# ML estimates for possibly hypothetical materials

| formula | space group | case | method | remark | result |
|---|---|---|---|---|---|
| triclinic MoCr14O24 | P-1, #2 | Re dopant on a Mo site (Re_Mo), in the growth limit that most favours this defect | ML-r2SCAN with HSE06 band edges | further charges may be stable | formation energy with the Fermi level at midgap 0.41 eV |
| Ag2SnTe2S | Cmc21 | Te vacancy, in the growth that favours it most | ML-r2SCAN+rVV10 with HSE06 band edges | further charges may be stable | formation energy with the Fermi level at midgap 0.88 eV |
| AgBO2 | Cc | Mg on O's site | an ML model of the study of a defect (r2SCAN, against HSE06's band edges, with one trapped carrier's self-interaction removed) | further charges may be stable | E_form (mid-gap Fermi level, growth conditions favoring the defect) 6.36 eV |
| orthorhombic ordered BeSe0.25S0.75 | Pmn21, #31 | N dopant on a Se site (N_Se) | an ML model of the study of a defect (r2SCAN+rVV10, against HSE06's band edges) | further charges may be stable | E_form (mid-gap Fermi level, growth conditions favoring the defect) 1.05 eV |
| orthorhombic Ag3SbS4 | Pmn21, #31 | Pd in an interstitial position (Pd_i) | an ML model of the study of a defect (r2SCAN, against HSE06's band edges) | further charges may be stable | E_form (mid-gap Fermi level, growth conditions favoring the defect) 1.14 eV |
| YGeBO5 | C2/c | interstitial Y, in the growth that favours it most | ML-r2SCAN with HSE06 band edges | further charges may be stable | formation energy with the Fermi level at midgap 5.49 eV |
| trigonal SnMgAgKS4 | P31, #144 | Pt dopant on an Ag site (Pt_Ag) | an ML model of the study of a defect (r2SCAN, against HSE06's band edges) | further charges may be stable | E_form (mid-gap Fermi level, growth conditions favoring the defect) 1.86 eV |
| cubic Sn2Ag3Ge3P6 | I-43m, #217 | B in an interstitial position (B_i) | an ML model of the study of a defect (r2SCAN, against HSE06's band edges) | further charges may be stable | E_form (mid-gap Fermi level, growth conditions favoring the defect) 3.39 eV |
| wurtzite-stannite ZnCu2SiS4 | - | O in an interstitial position (O_i) | an ML model of the study of a defect (r2SCAN+rVV10, against HSE06's band edges) | further charges may be stable | E_form (mid-gap Fermi level, growth conditions favoring the defect) 2.74 eV |
| monoclinic Al7BN8 | Cm, #8 | S dopant on a N site (S_N), in the growth limit that most favours this defect | ML-r2SCAN with HSE06 band edges | further charges may be stable | formation energy with the Fermi level at midgap 0.72 eV |
| tetragonal Ba2OTe | P4/nmm, #129 | H in an interstitial position (H_i), in the growth limit that most favours this defect | ML-r2SCAN+rVV10 with HSE06 band edges | further charges may be stable | formation energy with the Fermi level at midgap 0.57 eV |
| beta-BeO | - | Co in an interstitial position (Co_i), in the growth limit that most favours this defect | ML-r2SCAN with HSE06 band edges | further charges may be stable | formation energy with the Fermi level at midgap 6.31 eV |